{"formula": "Al0.64Ti0.3P0.06Ox glass", "xc": "ML-r²SCAN+rVV10", "remark": "a learned potential made the glass", "mass density ρ_m [g/cm3]": 3.35}
{"formula": "Cu2Ag", "sg": "I4/mmm, no. 139", "xc": "ML-r²SCAN", "intrinsic resistivity at 300 K [micro-ohm cm]": 2.44}
{"formula": "Na7TlCl8", "sg": "R-3m, no. 166", "xc": "ML-HSE06", "predicted band gap E_g [eV]": 4.44}
{"formula": "InAs/In0.6875Ga0.3125As0.6875P0.3125 heterojunction, pseudomorphic on InAs(001)", "xc": "ML-HSE06+SOC", "remark": "this method failed a lab check", "conduction band offset ΔE_c (positive if lower in InAs) [eV]": 0.16}
{"formula": "Ta12MoS33", "sg": "C2, no. 5", "case": "neutral vacant sulfur site (Va(S)), S-rich chemical potentials", "xc": "ML-r²SCAN", "E_form [eV]": 0.96}
{"formula": "ScAl2CSN", "sg": "R-3m, no. 166", "case": "evaluated at temperature T = 300 K", "xc": "ML-r²SCAN", "lattice thermal conductivity κ_pure of isotopically pure material [W/m·K]": 33}
{"formula": "C2F9N9O", "sg": "P4_12_12, no. 92", "xc": "ML-r²SCAN+rVV10", "predicted band gap E_g [eV]": 5.25}
{"formula": "Sr3P2O6", "sg": "P-1, no. 2", "xc": "ML-HSE06", "predicted band gap E_g [eV]": 4.29}
{"formula": "Ag2HgRuF8", "sg": "P2/m", "xc": "ML-HSE06", "predicted band gap E_g [eV]": 2.28}
{"formula": "SiSe2(100) on a CsGeI3(11-20) substrate, coincidence cell 2", "xc": "ML-r²SCAN+rVV10 with HSE06 band edges", "valence band offset ΔE_v (positive if lower in CsGeI3) [eV]": -1.04}
{"formula": "Zn4GeSn3", "sg": "P21", "case": "(100) surface", "xc": "ML-BEEF-vdW, on RPBE's structures", "H adsorption energy (BEEF-vdW) [eV]": 0.28}
{"formula": "Na2S(111) on a Cu3NbSe4(100) substrate", "xc": "ML-r²SCAN+rVV10 with HSE06 band edges", "valence band offset ΔE_v (positive if lower in Cu3NbSe4) [eV]": -0.15}
{"formula": "La8ScCu2", "sg": "Cm, no. 8", "xc": "ML-r²SCAN", "formation energy per atom [eV per atom]": -0.01}
{"formula": "Fr2EuBr4", "sg": "I4/mmm, no. 139", "xc": "ML-r²SCAN+rVV10", "remark": "without LO-TO splitting", "highest optical phonon frequency at Γ [1/cm]": 158}
{"formula": "LaYAl2O6", "sg": "Imm2, no. 44", "xc": "ML-r²SCAN", "formation energy per atom [eV per atom]": -3.64}
{"formula": "Al with Br in solid solution (800 K)", "xc": "ML-r²SCAN", "GB segregation free energy [eV]": -1.60}
{"formula": "YH2 on In2AsP(001)", "xc": "ML-r²SCAN with HSE06 band edges", "remark": "this method failed a lab check", "electron injection barrier [eV]": -0.31}
{"formula": "Rb3Cd2Br3Cl4", "sg": "Immm, no. 71", "xc": "ML-r²SCAN+rVV10", "predicted band gap E_g [eV]": 2.72}
{"formula": "ordered Mg0.25Zn0.75Se", "sg": "P-43m, no. 215", "case": "gallium at the zinc position (Ga(Zn))", "xc": "ML-DD-RSH-CAM", "remark": "further charges may be stable", "(0/+) thermodynamic transition level above the valence band edge [eV]": 3.26}
{"formula": "(001)-oriented HfPa2Sb3As3 surface", "sg": "P4/nmm, no. 129", "xc": "ML-RPBE", "N adsorption energy (RPBE) [eV]": 0.37}
{"formula": "La2Te3", "sg": "Fddd", "case": "P on Te's site, in the growth that favours it most", "xc": "ML-r²SCAN with HSE06 band edges", "remark": "further charges may be stable", "formation energy with the Fermi level at midgap [eV]": 1.17}
{"formula": "ZnGa2O4(100) grown on Ni5Ge3(110)", "xc": "ML-r²SCAN+rVV10", "remark": "this method failed a lab check", "interfacial work of separation [J/m²]": 2.09}
{"formula": "BeCd4Te5", "sg": "I-4m2", "case": "(116) surface", "xc": "an ML model of the study of adsorption in HSE06 (starting from r²SCAN+rVV10's structures)", "HSE06 adsorption energy of CO [eV]": -0.38}
{"formula": "Ag0.5K0.5NbO3/KNb0.75Ta0.25O3 heterojunction, pseudomorphic on Ba0.5Pb0.5HfO3(001)", "xc": "an ML model of a dielectric-dependent hybrid+SOC", "remark": "this method failed a lab check", "conduction band offset ΔE_c (positive if lower in K0.5Ag0.5NbO3) [eV]": -0.02}